{"formula": "PtSi3Sb2", "sg": "P1", "case": "Ge on Sb's site", "xc": "ML-r2SCAN with HSE06 band edges", "remark": "further charges may be stable", "(0/−) level relative to the valence band maximum [eV]": 0.0}
{"formula": "titanium(0001) coating on tetragonal zirconia-structured zirconia(101)", "xc": "ML-r2SCAN+rVV10 with HSE06 band edges", "n-type barrier height [eV]": 1.1}
{"formula": "WMg3O6", "sg": "R-3", "case": "vanadium-on-tungsten substitution", "xc": "ML-DD-RSH-CAM", "remark": "further charges may be stable", "(0/−) level relative to the valence band maximum [eV]": 2.5}
{"formula": "Ga5AgSe8", "sg": "C2", "xc": "ML-DFT-r2SCAN", "static εr": 11}
{"formula": "InY3As4", "sg": "P-43m", "xc": "ML-HSE06 with spin-orbit coupling where it matters, averaged at 300 K, over all directions", "average effective mass of holes with the HSE06 hybrid functional [m0]": 0.7}
{"formula": "Al5PtPdBa", "sg": "Amm2", "xc": "ML-DFT-r2SCAN", "G [GPa]": 48}
{"formula": "WP4(10-14) slab", "sg": "R-3m", "xc": "ML-r2SCAN+rVV10", "vacuum work function [eV]": 5.0}
{"formula": "iron(110) coating on lanthanum phosphate (010)", "xc": "ML-r2SCAN+rVV10", "remark": "this method failed a lab check", "separation work [J m⁻²]": 0.8}
{"formula": "La8Cd6InGe4Ir2Rh3", "sg": "P-1", "xc": "ML-DFT-r2SCAN", "predicted bandgap [eV]": 0.0}
{"formula": "K2CdSb(TeH)Te3", "sg": "P-1", "case": "(010) surface, from the bulk band edges", "xc": "ML-DFT-HSE06", "ionisation energy [eV]": 4.6}
{"formula": "Ag2SiSe3", "sg": "P21/c", "case": "arsenic-on-selenium substitution (As_Se)", "xc": "ML-r2SCAN with HSE06 band edges", "remark": "further charges may be stable", "(0/−) level relative to the valence band maximum [eV]": 0.7}
{"formula": "Al(001) on Al-ended Ti2AlN(0001) (211 MAX structure)", "xc": "ML-r2SCAN+rVV10", "remark": "this method failed a lab check", "separation work [J m⁻²]": 2.3}
{"formula": "WTeO6", "sg": "R-3", "case": "native oxygen interstitial (O_i)", "xc": "ML-DFT-HSE06", "remark": "further charges may be stable", "(+/0) level relative to the valence band maximum [eV]": 2.2}
{"formula": "FeMgSrF7", "sg": "P21", "xc": "ML-r2SCAN+U and HSE06", "static εr": 9}
{"formula": "stack of two Ca(OH)2 monolayers", "xc": "ML-r2SCAN+rVV10", "remark": "this method failed a lab check", "work of adhesion (Wad) [J m⁻²]": 0.46}
{"formula": "ordered Ga0.5Al0.5F3", "sg": "R-3", "case": "silicon-on-aluminum substitution (Si_Al), at the allowed chemical potentials that minimize its formation energy", "xc": "ML-r2SCAN with HSE06 band edges", "remark": "further charges may be stable", "defect formation enthalpy with the Fermi energy at midgap [eV]": -0.9}
{"formula": "C11H10V2O5", "sg": "P-1", "xc": "ML-r2SCAN+rVV10", "average electron effective mass [m0]": 15}
{"formula": "Bi3SbTe6", "sg": "P21/m", "xc": "ML-r2SCAN+D4", "bulk elastic modulus [GPa]": 23}
{"formula": "amorphous N84Ni16 oxide", "xc": "ML-DFT-r2SCAN", "remark": "a learned potential made the glass", "static dielectric constant": 7.3}
{"formula": "glassy As-Se-Te-Si (22 at.% Se, 22 at.% Te and 14 at.% Si, balance As)", "xc": "ML-r2SCAN+D3", "remark": "a learned potential made the glass", "predicted E_gap (excl. tail states) [eV]": 1.4}
{"formula": "W2NiCu5(0 1 0) slab", "sg": "Pmmn", "xc": "an ML model of the study of adsorption in HSE06 (starting from r2SCAN's structures)", "chlorine adsorption energy calculated with the HSE06 hybrid functional [eV]": -1.7}
{"formula": "amorphous Y0.7Sc0.3O1.09N0.27 on GaN", "xc": "ML-r2SCAN with hybrid band edges", "remark": "a learned potential made the glass; this method failed a lab check", "barrier height for electrons going from GaN to Y0.7Sc0.3O1.09N0.27 [eV]": 1.2}
{"formula": "cadmium metaarsenate (10-10) covered by molybdenum mononitride (10-10)", "xc": "ML-r2SCAN+rVV10", "remark": "this method failed a lab check", "ideal work of separation (W_sep) [J m⁻²]": 2.6}
{"formula": "In11K8(10-10) slab", "sg": "R-3c", "xc": "ML-DFT-r2SCAN", "vacuum work function [eV]": 2.3}